# Machine-learning estimates for known or invented materials (not first-principles results)

Y2NbCSb [No. 123] | ML-r²SCAN | density of states at the Fermi energy including spin-orbit interaction 0.422 per eV per atom